orthorhombic Sr₂Al₆O₁₁ [Pnnm, orthorhombic], Hᵢ
functional: an ML model of the study of a defect (r²SCAN, against HSE06's band edges)
remark: further charges may be stable
defect's formation energy in mid-gap, under the growth that favours it: 1.15 eV

tetragonal BiVO₄ [I4₁/amd, tetragonal], Pᵢ, optimal growth conditions for forming the defect
functional: ML-r²SCAN with HSE06 band edges
remark: further charges may be stable
formation energy with Fermi level in mid gap: 0.62 eV

cubic LiAlGe [F-43m, cubic], V_{Ge}, optimal growth conditions for forming the defect
functional: ML-r²SCAN with HSE06 band edges
remark: further charges may be stable
formation energy with Fermi level in mid gap: 2.70 eV

tetragonal TlGaTe₂ [I4/mcm, tetragonal], Te_{Ga}
functional: an ML model of the study of a defect (r²SCAN+rVV10, against HSE06's band edges)
remark: further charges may be stable
defect's formation energy in mid-gap, under the growth that favours it: 1.36 eV

orthorhombic SrGe₂O₅ [Cmce, orthorhombic], Pr_{Sr}, optimal growth conditions for forming the defect
functional: ML-r²SCAN with HSE06 band edges
remark: further charges may be stable
formation energy with Fermi level in mid gap: -0.76 eV

Cu2SnSiSe2S2 [C2], interstitial Cl, in the growth that favours it most
functional: ML-r²SCAN with HSE06 band edges
remark: further charges may be stable
formation energy with Fermi level in mid gap: 2.21 eV

SrB4O7 [P-31m], interstitial H, in the growth that favours it most
functional: ML-r²SCAN with HSE06 band edges
remark: further charges may be stable
formation energy with Fermi level in mid gap: 2.29 eV

orthorhombic AgMg₂AlS₄ [Pmn2₁, orthorhombic], V_{Mg}, optimal growth conditions for forming the defect
functional: ML-r²SCAN+rVV10 with HSE06 band edges
remark: further charges may be stable
formation energy with Fermi level in mid gap: 1.30 eV

rhombohedral Zn₃GaAlSe₆ [R3, rhombohedral], Ir_{Zn}, optimal growth conditions for forming the defect
functional: ML-r²SCAN with HSE06 band edges
remark: further charges may be stable
formation energy with Fermi level in mid gap: 2.04 eV

Cu2Mn3O8 [C2/m], Br on O's site, in the growth that favours it most
functional: ML-r²SCAN with HSE06 band edges
remark: further charges may be stable
formation energy with Fermi level in mid gap: 2.00 eV

rhombohedral K₃Y₃Si₂Se₃S₆ [R-3m, rhombohedral], V_{Y}, optimal growth conditions for forming the defect
functional: ML-r²SCAN+rVV10 with HSE06 band edges
remark: further charges may be stable
formation energy with Fermi level in mid gap: 2.13 eV

Cu2Al2Te3Se [C2], Mg on Al's site, in the growth that favours it most
functional: ML-r²SCAN+rVV10 with HSE06 band edges
remark: further charges may be stable
formation energy with Fermi level in mid gap: 0.10 eV

Al2SiO5 [Pnnm], Er on Al's site, in the growth that favours it most
functional: ML-r²SCAN with HSE06 band edges
remark: further charges may be stable
formation energy with Fermi level in mid gap: 1.93 eV

rhombohedral Ba₃(NbO₄)₂ [R-3m, rhombohedral], Ra_{Ba}, optimal growth conditions for forming the defect
functional: ML-r²SCAN with HSE06 band edges
remark: further charges may be stable
formation energy with Fermi level in mid gap: 0.12 eV

trigonal Ba₄Li₃TlSbAs₃Se₁₂ [P3m1, trigonal], Ir_{As}
functional: an ML model of the study of a defect (r²SCAN+rVV10, against HSE06's band edges)
remark: further charges may be stable
defect's formation energy in mid-gap, under the growth that favours it: 2.00 eV

Cs2AgNbS4 [Fddd], F on S's site, in the growth that favours it most
functional: ML-r²SCAN+rVV10 with HSE06 band edges
remark: further charges may be stable
formation energy with Fermi level in mid gap: 1.74 eV